Surrogate-model predictions

monoclinic HfO2, extra Cu atom between lattice sites as a nearest neighbour of an extra Cu atom between lattice sites / estimated HSE06 / binding energy evaluated at the host's own trapped hole's level -1.6 eV
cubic diamond (C), Zn_C-H_i pair / ML-predicted HSE06 (remark: shallow levels aren't counted) / thermodynamic charge transition level (0/-1) from the valence band 1.52 eV
Al2O3 (R-3c), As migration by the vacancy mechanism, corundum, on O's site, paired with a vacancy of O, charge -1 / estimated r2SCAN / diffusion barrier 4.82 eV
Ge (Fd-3m), Sb hopping via vacancies, diamond-cubic, on Ge's site, paired with a vacancy of Ge, charge -1 / ML-estimated r2SCAN / long-range migration barrier 0.97 eV